Within ML-DFT-r2SCAN, the (01-12) surface of CaHfTe3 in R-3 is found to have an ionization potential of 5.33 eV.
Within ML-DFT-r2SCAN, C4H2N5O6Rb(010) surface in Pc, #7 is found to have an ionization potential of 6.52 eV.
The (0001) surface of SrMgGe3O8 in R-3m was studied in ML-DFT-r2SCAN, where its ionization potential equals 4.07 eV.
The (110) surface of ZnHfN2 in I-42d was studied in ML-DFT-r2SCAN, where its ionization potential equals 4.42 eV.
Within ML-r2SCAN+rVV10, the (010) surface of BaNp2SnS4 in I222 is found to have an ionization potential of 4.01 eV.
Within ML-DFT-r2SCAN, GeSi(001) surface in P2_1, #4 is found to have an ionization potential of 4.97 eV.
Within ML-r2SCAN+rVV10, Ba3Ce2S7(001) surface in I4/mmm, #139 is found to have an ionization potential of 4.65 eV.
HgMoSe2(0001) surface in R3m, #160 was studied in ML-r2SCAN+rVV10, where its ionization potential equals 5.15 eV.
Within ML-r2SCAN+rVV10, the (100) surface of Al2TeSe2 in C2/m is found to have an ionization potential of 5.63 eV.
Within ML-DFT-r2SCAN, Ag3Y2V3O12(010) surface in C2/c, #15 is found to have an ionization potential of 6.21 eV.
NiMoO4(001) surface in I4_1/a, #88 was studied in ML-r2SCAN+U, where its ionization potential equals 7.93 eV.
Within ML-DFT-r2SCAN, ScTa3N6(10-2) surface in P2_1/m, #11 is found to have an ionization potential of 5.76 eV.
TbGaO3(101) surface in Pnma, #62 was studied in ML-DFT-r2SCAN (remark: 4f levels left out), where its ionization potential equals 6.32 eV.
YTi2Cu3W2O16(10-10) surface in P6/mmm, #191 was studied in ML-DFT-r2SCAN, where its ionization potential equals 7.16 eV.
Ca8Gd2Ho3Ta3O23(12-32) surface in R-3m, #166 was studied in ML-DFT-r2SCAN (remark: 4f levels left out), where its ionization potential equals 4.79 eV.
Within ML-r2SCAN+rVV10, the (321) surface of Fr2MgTe2 in Ibam is found to have an ionization potential of 3.75 eV.
Tl2SeF4(100) surface in P4/mmm, #123 was studied in ML-r2SCAN+rVV10, where its ionization potential equals 5.57 eV.
Within ML-DFT-r2SCAN, KLi6LuO6(0001) surface in P6_3/mmc, #194 is found to have an ionization potential of 2.24 eV.
Within ML-DFT-r2SCAN, KBaTbWO6(100) surface in F-43m, #216 (remark: 4f levels left out) is found to have an ionization potential of 4.36 eV.
Within ML-DFT-r2SCAN, the (100) surface of Sr2GeO4 in Fd-3m is found to have an ionization potential of 5.34 eV.
Within ML-r2SCAN+rVV10, Rb2LaBiTe4(11-1) surface in P2/m, #10 is found to have an ionization potential of 4.67 eV.
HgZn2Te2Se(100) surface in Cmc2_1, #36 was studied in ML-r2SCAN+rVV10, where its ionization potential equals 5.54 eV.
Within ML-r2SCAN+rVV10, SrBiBSe4(001) surface in C2/m, #12 is found to have an ionization potential of 5.74 eV.
ZnSiP2(100) surface in Pmc2_1, #26 was studied in ML-DFT-r2SCAN, where its ionization potential equals 5.45 eV.